Crystal; Space group; System; Functional; Surface formation energy [J/m^2]
Ba-Sn-Au compound Ba3Sn4Au2; P-3m1; (10-13) slab; ML-r²SCAN; 0.56
barium yttrium oxide Ba3Y4O9; Cc; (10-2) slab; ML-r²SCAN; 1.01
SrPaBi2; R-3m; (10-14) surface; ML-r²SCAN; 0.49
LiHgCdInS4 (102); I-4; -; ML-r2SCAN+rVV10; 0.60
FeZn2Ga; P4/mmm; (112) surface; ML-r2SCAN+rVV10; 1.37
hafnium tin oxide HfSn2O6; Cmmm; (001) slab; ML-r²SCAN; 1.51
V-Co-Ga compound VCo2Ga3; P4/mmm; (111) slab; ML-r²SCAN; 1.71
CuGa5; P-3m1; (0001) surface; ML-r²SCAN; 0.51
silver aluminum molybdenum oxide AgAlMo2O8; P2/c; (110) slab; ML-r²SCAN; 0.47
ScDy2B6; P6/mmm; (11-20) surface; ML-r²SCAN; 2.31
yttrium bismuth scandium oxide Y17BiSc6O36; P1; (-111) slab; ML-r²SCAN; 1.20
barium lanthanum oxide Ba2La2O5; C2/m; (001) slab; ML-r²SCAN; 0.62
ZnGeN2 (zinc germanium dinitride); P-4m2; (112) slab; ML-r²SCAN; 1.95
indium cobalt phosphide InCo3P4; I-42m; (211) slab; ML-r²SCAN; 1.07
radium calcium fluoride RaCaF4; Cmc21; (010) slab; ML-r²SCAN; 0.41
Cu2MnSnS4; Pmn21; (120) surface; ML-r²SCAN; 0.34
BaPb4S5; Imm2; (112) surface; ML-r2SCAN+rVV10; 0.45
Rb2Ge2Se5; C2/c; (110) surface; ML-r2SCAN+rVV10; 0.22
YIrAs; I41md; (100) surface; ML-r²SCAN; 1.32
strontium aluminum arsenide Sr3AlAs3; P63/m; (0001) slab; ML-r²SCAN; 0.46
tantalum silicide Ta3Si; Pm-3n; (310) slab; ML-GGA-PBEsol; 2.59
Pt-Ag-Pb compound Pt2AgPb; F-43m; (100) slab; ML-r²SCAN; 0.91
Cd2InO2N (100); Cmm2; -; ML-r²SCAN; 0.93
manganese cobalt nickel germanide MnCoNi2Ge2; P-3m1; (01-14) slab; ML-r²SCAN; 1.39